Values estimated by a neural network (not first-principles results).

Crystal	Space group	Method	Remark	Result
SbCo8	I4/mmm, No. 139	ML-GGA-PBEsol	-	phonon-limited resistivity at 300 K 11.2 μΩ cm
Al0.8125Ga0.1875As0.5P0.5/Ge1−xSnx (x = 0.03125), (001) orientation, at the in-plane lattice constant of Si	-	ML-HSE06 + SOC	this method failed a lab check	electron barrier from the first layer into the second 0.25 eV
Zn15Si20Hg5Sb16As24	C2/m, No. 12	ML-evGW0	-	estimated band gap 0.86 eV
In3MnHfSe5	R3, No. 146	ML-r²SCAN	-	bulk modulus 26.4 GPa
Zr12Ta4Co3Ir9	R-3	ML-r2SCAN, quasi-harmonic to first order	-	mean linear thermal expansion at 300 K by r2SCAN 6.8 10⁻⁶/K
Cmcm tantalum(V) nitride (110) covered by R-3m bismuth selenide (0001)	-	ML-r2SCAN+rVV10	this method failed a lab check	work of separation 0.43 J/m²
Pm-3m NdCd(100)/Pm-3m calcium stannate (100) stack	-	ML-r2SCAN+rVV10 with HSE06 band edges	this method failed a lab check; 4f levels left out	electron barrier -0.47 eV
titanium(0001) on a Ca-ended calcium zirconate (010) substrate	-	ML-r2SCAN+rVV10	this method failed a lab check	work of separation 1.89 J/m²